Output of a DFT surrogate

When a (100)-oriented surface of ZnPt₂O₅ (Pbam) is calculated with ML-r2SCAN, the IP is 6.0 eV.
We ran ML-r2SCAN+rVV10 on R-3c Al2O3(01-12) on I-42d CuGaTe2(110) (remark: this method failed a lab check) and found that its interfacial work of separation is 0.5 J/m^2.
When KSc3SO7 (P21/c) is calculated with ML-HSE06, the predicted band gap is 4.8 eV.
When amorphous C41Si23H14B22 at 1.778 g/cm³ is calculated with ML-r2SCAN+rVV10 (remark: a learned potential made the glass), the energy of formation is 0.3 eV/atom.
We ran ML-r2SCAN on KBaRuF6 (I-4) and found that its B_0 is 45 GPa.
We ran ML-r2SCAN and r2SCAN+rVV10 on CsTlZnBr₄ (P2₁/m) and found that its high-frequency dielectric constant ε_∞ is 3.4.
We ran ML-HSE06+SOC on the InP₀.₅₆₂₅As₀.₄₃₇₅/MgTe₀.₀₆₂₅Se₀.₉₃₇₅ heterojunction, strained to InP (001) (remark: this method failed a lab check) and found that its hole barrier from InAs₀.₄₃₇₅P₀.₅₆₂₅ into MgSe₀.₉₃₇₅Te₀.₀₆₂₅ is 1.3 eV.
We ran ML-r2SCAN on a (13-1)-oriented surface of LaSc₁₁Ga₁₂N₂₄ (Pm) and found that its surface energy per unit area is 1.5 J/m^2.
We ran ML-r2SCAN+rVV10 on a-Zn–Zr–In–O (24 at.% Zn, 9.9 at.% Zr, 9 at.% In and 57.2 at.% O) (remark: a learned potential made the glass) and found that its energy of formation is -2.2 eV/atom.
We ran ML-r2SCAN+rVV10 with HSE06 band edges on the α-Ge₃N₄(10-10)/tetragonal Pb₂ZrTiO₆(110) [perovskite (100)] heterointerface and found that its hole barrier from Ge₃N₄ into Pb₂ZrTiO₆ is 0.4 eV.
We ran ML-r2SCAN on a (100)-oriented surface of Ca₄CN₃ (I4/mmm) and found that its vacuum work function is 2.4 eV.
When a neutral Mn vacancy in SmMn4Ag (F-43m) (Mn-rich) is calculated with ML-r2SCAN, the E_f is 0.9 eV.